# Output of a DFT surrogate for materials that may not exist (not simulated directly)

Calculations on Ca2CoSbO6 in No. 14 with ML-r2SCAN+U yield a bulk modulus K of 168 GPa. Calculations on NaScCo2Sn2 in P-3m1 with ML-r²SCAN yield a bulk modulus K of 52 GPa. With ML-r²SCAN, we obtain for LaZr3Sb12Rh48 in No. 47 a bulk modulus K of 217 GPa. Calculations on Ca2Rh4CuGa3 in No. 115 with ML-r²SCAN yield a bulk modulus K of 117 GPa. Calculations on YTaF8 in No. 7 with ML-r2SCAN+rVV10 yield a bulk modulus K of 50 GPa. Calculations on LiLa7AlCo6Si8 in No. 38 with ML-r²SCAN yield a bulk modulus K of 75 GPa. With ML-r2SCAN+rVV10, we obtain for BaSnBi2 in No. 63 a bulk modulus K of 37 GPa. Calculations on In3Ta2O6 in No. 193 with ML-r2SCAN+rVV10 yield a bulk modulus K of 76 GPa. With ML-r2SCAN+rVV10, we obtain for LiSc2HfO2P2 in No. 166 a bulk modulus K of 123 GPa. With ML-LDA, we obtain for Sc4CO2N in No. 139 a bulk modulus K of 207 GPa. With ML-r2SCAN+rVV10, we obtain for Ca2GaSi3Bi5Pt3 in No. 115 a bulk modulus K of 77 GPa. Calculations on MnNi3Ag2Ge3 in No. 22 with ML-r2SCAN+D4 yield a bulk modulus K of 128 GPa. With ML-r²SCAN, we obtain for Sr8RhPdIn2 in No. 10 a bulk modulus K of 22 GPa. With ML-r2SCAN+rVV10, we obtain for Ca2MgH6 in Fm-3m a bulk modulus K of 46 GPa. Calculations on InCu18Ge2Ir9 in No. 2 with ML-r²SCAN yield a bulk modulus K of 203 GPa. Calculations on Sc2Rh3Zn2 in No. 12 with ML-r²SCAN yield a bulk modulus K of 136 GPa.